Machine-learning estimates, not calculations

| Crystal | Theory | Remark | Work of separation [J/m2] |
|---|---|---|---|
| Fd-3m ZrMo2(111) on Pnma Sr2Si(100) | ML-estimated r2SCAN+rVV10 | this method failed a lab check: work of separation | 2 |
| CuS₂(110)/Pb(110) interface | ML-estimated r2SCAN+rVV10 | - | 0.9 |